# Properties predicted by machine learning for known or invented materials (not first-principles results)

CdCl4I4MgNa4 [P-1, No. 2] was studied in ML-r2SCAN+rVV10, where its hole eff. mass equals 2.17 mₑ.

Within ML-HSE06 hybrid DFT, Ca4GeSe5 [Pm] is found to have an electronic contribution to the dielectric constant of 6.51.

Within ML-r2SCAN meta-GGA, TiZn3 on Si(110) is found to have an interfacial energy σ of 0.56 J/m^2.

BaS4Sb2 [C2/m, No. 12] was studied in ML-HSE06 hybrid DFT, where its electronic contribution to the dielectric constant equals 6.51.

Within ML-r2SCAN meta-GGA, Ti in Cu at 700 K is found to have a segregation free energy at grain boundaries (ΔF_seg) of -0.43 eV.

Bi2CN2O2 [P-3m1, No. 164] was studied in ML-r2SCAN meta-GGA (remark: without LO-TO splitting), where its highest phonon wavenumber at q = 0 (without LO–TO splitting) equals 2169 cm⁻¹.

Within ML-r2SCAN+rVV10, K3La3S8Zr [R-3m, No. 166] is found to have a shear elastic modulus of 22.3 GPa.

Zn(0001) on top of NbO(110) was studied in ML-r2SCAN+rVV10 (remark: this method failed a lab check), where its reversible work per unit area to separate the interface into two free surfaces equals 2.33 J/m^2.

Within ML-r2SCAN meta-GGA, Sr8ZnGa3Nb4O24 [P4/m] is found to have a bulk modulus B0 of 171 GPa.

Within ML-r2SCAN+rVV10, CuSe4Tl [P2_1/c, No. 14] is found to have a shear elastic modulus of 13.3 GPa.

Within ML-RPBE, the (10-1) KPPd surface [P2_1/c, No. 14] is found to have a H adsorption energy (RPBE) of 0.11 eV.

C12H8F3N3O [P-1, No. 2] was studied in ML-r2SCAN+rVV10, where its hole eff. mass equals 8.4 mₑ.

Ba4CuBi6Rh [P4/nmm] was studied in ML-r2SCAN+rVV10, where its estimated bandgap energy equals 0.00 eV.

Within ML-r2SCANh, AgAlTi2O6 [Pbam] is found to have an estimated bandgap energy of 3.12 eV.

Within ML-r2SCAN meta-GGA, CoIr5MnV [R3, No. 146] is found to have a shear elastic modulus of 149 GPa.

Within ML-r2SCAN meta-GGA, the (010) Li12Mg5N9P surface [Cmce, No. 64] (from the bulk band edges) is found to have an ionization energy of 3.17 eV.

Within ML-r2SCAN+U and HSE06, CoF6MgZn [P4_2nm, No. 102] is found to have a static dielectric constant of 5.93.

Within ML-r2SCAN+rVV10, a-Nb0.49Zr0.35La0.16O2.17 (remark: a learned potential made the glass) is found to have an E-modulus of 95 GPa.

IrO5Ru [C222_1, No. 20] was studied in ML-HSE06 hybrid DFT, where its estimated bandgap energy equals 0.00 eV.

NiAl(110) on top of BaSO4(001) was studied in ML-r2SCAN+rVV10 with HSE06 band edges, where its Schottky barrier to the conduction band equals 3.85 eV.

Within ML-r2SCAN with HSE06 band edges, Ti on top of BP(001) (remark: this method failed a lab check) is found to have a Schottky barrier to the conduction band of 0.79 eV.

CdLi2Se2 [P3_121, No. 152] was studied in ML-HSE06 hybrid DFT, where its estimated bandgap energy equals 2.59 eV.

Within ML-r2SCAN meta-GGA, Y3CoAu2 [P4/mmm] is found to have a bulk modulus B0 of 88 GPa.

a-Al0.43Zn0.29Si0.16La0.12O1.44 was studied in ML-r2SCAN with HSE06's shift (remark: a learned potential made the glass; this method failed a lab check), where its estimated optical gap E_opt from Tauc extrapolation equals 4.98 eV.

Within ML-r2SCAN with HSE06 band edges, MoNi4 on top of GaP(001) (remark: this method failed a lab check) is found to have a Schottky barrier to the conduction band of 1.28 eV.

Within ML-r2SCAN meta-GGA, amorphous Si89Sr6Zr5 oxide (remark: a learned potential made the glass) is found to have a static relative permittivity εr of 4.79.

Be3VN3 [P-6m2] was studied in ML-r2SCAN meta-GGA, where its static dielectric constant equals 17.7.

C13H14BrNO3 [C2, No. 5] was studied in ML-r2SCAN meta-GGA, where its high-frequency dielectric constant ε∞ (r2SCAN) equals 2.77.

amorphous Ti78Al22 oxide was studied in ML-r2SCAN+rVV10 (remark: a learned potential made the glass), where its density equals 3.79 g/cm3.

Zn_Se in MgSe4Zn3 [I-42m, No. 121] was studied in ML-HSE06 hybrid DFT (remark: further charges may be stable), where its (−/0) level relative to the valence band maximum equals 2.49 eV.

Within ML-DFT (PBEsol), the (11-20) CNPmSi surface [P3m1, No. 156] (remark: 4f levels left out) is found to have an ionization energy of 3.64 eV.

Ag2PdSr4 [C2/m, No. 12] was studied in ML-r2SCAN meta-GGA, where its plasma energy ħω_p equals 2.96 eV.